Approximate values from a learned model for possibly hypothetical materials

ML-r²SCAN run on Tb5Tl3 [P63/mcm, no. 193], neutral V(Tl) center, at the Tl-rich extreme finished: E_f = 1.90 eV
ML-r²SCAN run on TiTa2Ge2(100) surface [P4/mbm, no. 127] finished: γ_surf = 2.05 J m⁻²
ML-r²SCAN run on crystalline WPt electrode on amorphous HfO2 (remark: a learned potential made the glass) finished: unrelaxed W_sep = 2.85 J m⁻²
ML-r²SCAN run on K2Li2TeSe(102) surface [P4mm, no. 99], from the bulk band edges finished: ionization energy = 4.18 eV
ML-r2SCAN+rVV10 run on KCuBr2(111) surface [Cmcm, no. 63] finished: γ_surf = 0.25 J m⁻²
ML-r²SCAN run on Sr2AgAl7 [P31m, no. 157] finished: compression modulus = 59 GPa
ML-HSE06 on a learned potential's paths run on pyrochlore Y2Zr2O7, vacancy-mediated oxygen self-diffusion, ion charge: -2, path: the easiest finished: barrier height for migration = 0.62 eV
ML-r2SCAN+U run on MnZnO3 [C2/c, no. 15], 300 K finished: κL (isotopically pure) = 10.7 W/m·K
ML-r²SCAN run on LaVO4(111) surface [Cmcm, no. 63], from the bulk band edges finished: ionization energy = 7.23 eV
ML-r²SCAN run on Nb2TaW2C3(112) surface [I4/mmm, no. 139] finished: workfunction = 3.93 eV
ML-r²SCAN run on Co3Mg8(113) surface [C2/m, no. 12] finished: workfunction = 3.77 eV
ML-HSE06 on a learned potential's paths run on LuSc3O6 [R3], O migration by the interstitial mechanism, path: the easiest finished: barrier height for migration = 1.18 eV
ML-r2SCAN+rVV10 run on Ga(010) on MoB(110) (α-MoB structure) (remark: this method failed a lab check) finished: work of separation (WoS) = 2.61 J m⁻²
ML-r²SCAN run on ZrZn2 on O-terminated diamond(001) finished: interfacial energy γ = -4.54 J m⁻²
ML-r2SCAN with HSE06's shift run on non-crystalline SiO2–TiO2–P2O5 (61 mol% SiO2, 32.1 mol% TiO2, 7 mol% P2O5) (remark: a learned potential made the glass; this method failed a lab check) finished: predicted Eg (Tauc) = 4.67 eV
ML-r2SCAN+rVV10 run on SrLa3SbSe4 [Pnma, no. 62] finished: electron effective mass m* = 0.48 mₑ